To the reader: each result here is what a machine-learned model estimates the named functional would give, not a calculation or measurement. Some random noise has been added.

Surrogate r2SCAN puts the interfacial segregation energy for the RhSi/Ge(110) interface with Na at an interstitial site (remark: an idealized interface) at -1.12 eV.
Based on surrogate r2SCAN, the interface segregation energy for one N atom in an interstitial position in the interfacial region of Ag3Sb (relaxed from COD 1510041)/Si(111) (remark: an idealized interface) is estimated at -1.61 eV.
The solute segregation energy (energy with the dopant at its preferred interface site less that with it in the semiconductor) obtained with surrogate r2SCAN for Mo at an interstitial site at the buried interface of TaV2 (relaxed from COD 1527465)-covered Si(110) (remark: an idealized interface) is -3.8 eV.
Using surrogate r2SCAN, we find that the solute segregation energy (energy with the dopant at its preferred interface site less that with it in the semiconductor) for F at an interstitial site at the plane of contact between amorphous SrO and SiGe(001) (remark: an idealized interface; a learned potential made the glass) is -1.62 eV.
For Ta at an interstitial site at the interface that SiGe(001) forms with NiSi2 (fluorite type) (remark: an idealized interface), the dopant segregation energy at the surrogate r2SCAN level of theory is -3.2 eV.
The predicted segregation energy (minimum dopant energy over interface sites minus its energy within the semiconductor) for W at an interstitial site at the Au2Ga/Ge(001) interface (remark: an idealized interface), using surrogate r2SCAN, is -3.2 eV.
The table lists the surrogate r2SCAN best-site segregation energy for an extra B atom between lattice sites sitting between the WB2 film and the Si(111) surface (remark: an idealized interface) as -3.72 eV.
With the surrogate r2SCAN functional, the segregation energy per atom (most stable interface position minus a position inside the semiconductor) for a substitutional N atom at the interface of Si(110) with an overlayer of Nb3Ga2 (remark: an idealized interface) works out to about -2.0 eV.
The surrogate r2SCAN bulk-to-interface segregation energy for N substituting for Si at the interface of Si(110) with an overlayer of Cd (hcp) (remark: an idealized interface) is -2.4 eV.
The surrogate r2SCAN result for the segregation energy (best interface site versus semiconductor bulk, negative values favour pile-up) of the Zr interstitial at the plane of contact between BeAu and Si(001) (remark: an idealized interface) is -2.6 eV.
Within the surrogate r2SCAN approximation, the energy of segregation (dopant at the optimal interface site minus dopant in the semiconductor) for interstitial Sc sitting between the TaMoN film and the Si(001) surface (remark: an idealized interface) takes the value -2.7 eV.
The surrogate r2SCAN value of the interfacial dopant segregation energy for substitutional Bi at the interface that Si(001) forms with Zr5Ge3 (remark: an idealized interface) is -1.6 eV.
The entry for one Pt atom in an interstitial position at the junction of LaPd3 and Si(001) (remark: an idealized interface) records the surrogate r2SCAN segregation energy (minimum dopant energy over interface sites minus its energy within the semiconductor) as about -2.9 eV.
In surrogate r2SCAN, the interfacial segregation energy (energy at the preferred interface site, taking the semiconductor interior as zero) associated with B occupying one Si site at the SiGe(001) face beneath a layer of Na (remark: an idealized interface) is about -0.3 eV.
With exchange and correlation described by surrogate r2SCAN, the energy of segregation (dopant at the optimal interface site minus dopant in the semiconductor) for the Mg_Si substitutional defect in the interfacial region of Zr2Si (relaxed from COD 2310931)/SiGe(110) (remark: an idealized interface) is -2.53 eV.
According to surrogate r2SCAN, the best-site segregation energy for interstitial Pt sitting between the Y3Ge5 film and the Si(111) surface (remark: an idealized interface) equals about -1.5 eV.
